Surrogate-model predictions for materials that may not exist (not calculations)

We ran ML-r2SCAN with HSE06 band edges on a film of HfRh3 on O-terminated diamond(111) (remark: this method failed a lab check) and found that its electron barrier is 3.8 eV.
When a film of CoIn3 on Si(110) is calculated with ML-r2SCAN with HSE06 band edges (remark: this method failed a lab check), the electron barrier is 0.6 eV.
We ran ML-r2SCAN with HSE06 band edges on a film of Ti2In5 on β-Ga2O3(100) (remark: this method failed a lab check) and found that its electron barrier is 0.3 eV.
When TiSi2 on α-Ga2O3(0001) is calculated with ML-r2SCAN with HSE06 band edges (remark: this method failed a lab check), the electron barrier is 0.2 eV.
We ran ML-r2SCAN with HSE06 band edges on a film of TaRh3 on N-terminated diamond(100) (remark: this method failed a lab check) and found that its electron barrier is 3.3 eV.
We ran ML-r2SCAN with HSE06 band edges on a film of K on O-terminated diamond(100) (remark: this method failed a lab check) and found that its electron barrier is 3.7 eV.
When a film of Er2Pt on Ge(110) is calculated with ML-r2SCAN with HSE06 band edges (remark: this method failed a lab check; 4f levels left out), the electron barrier is 0.5 eV.
We ran ML-r2SCAN with HSE06 band edges on Pd2As on Si(111) (remark: this method failed a lab check) and found that its electron barrier is 0.6 eV.
When a film of W2B on BP(110) is calculated with ML-r2SCAN with HSE06 band edges (remark: this method failed a lab check), the electron barrier is 1.2 eV.
We ran ML-r2SCAN with HSE06 band edges on a film of ScNi2 on InGaP2(110) (remark: this method failed a lab check) and found that its electron barrier is 0.7 eV.
We ran ML-r2SCAN with HSE06 band edges on RhSi on c-BN(001) (remark: this method failed a lab check) and found that its electron barrier is 3.2 eV.
We ran ML-r2SCAN with HSE06 band edges on a film of Mo3Si on GaN(0001) (remark: this method failed a lab check) and found that its electron barrier is 0.9 eV.
We ran ML-r2SCAN with HSE06 band edges on a film of ScH2 on Si(110) (remark: this method failed a lab check) and found that its electron barrier is 0.3 eV.
We ran ML-r2SCAN with HSE06 band edges on ZrZn on c-BN(110) (remark: this method failed a lab check) and found that its electron barrier is 3.1 eV.
When a film of LaNi3 on α-Ga2O3(11-20) is calculated with ML-r2SCAN with HSE06 band edges (remark: this method failed a lab check), the electron barrier is 0.4 eV.
When TiIr3 on GaP(110) is calculated with ML-r2SCAN with HSE06 band edges (remark: this method failed a lab check), the electron barrier is 1.1 eV.
We ran ML-r2SCAN with HSE06 band edges on a film of Yb on diamond(110) (remark: this method failed a lab check) and found that its electron barrier is 4.1 eV.
When a film of Re2P on H-terminated diamond(110) is calculated with ML-r2SCAN with HSE06 band edges (remark: this method failed a lab check), the electron barrier is 4.9 eV.
When a film of GdSi2 on AlN(000-1) is calculated with ML-r2SCAN with HSE06 band edges (remark: this method failed a lab check; 4f levels left out), the electron barrier is 2.8 eV.
When a film of NbPt2 on Si(100), with interfacial Ga is calculated with ML-r2SCAN with HSE06 band edges (remark: this method failed a lab check), the electron barrier is 0.7 eV.
When a film of TaPt2 on InGaP2(001) is calculated with ML-r2SCAN with HSE06 band edges (remark: this method failed a lab check), the electron barrier is 0.8 eV.
We ran ML-r2SCAN with HSE06 band edges on a film of MgEr on ZnO(10-10) (remark: this method failed a lab check; 4f levels left out) and found that its electron barrier is -0.2 eV.
When a film of NbPt2 on In2AsP(001) is calculated with ML-r2SCAN with HSE06 band edges (remark: this method failed a lab check), the electron barrier is 0.0 eV.
When TaB on AlGaAs2(001) is calculated with ML-r2SCAN with HSE06 band edges (remark: this method failed a lab check), the electron barrier is 1.0 eV.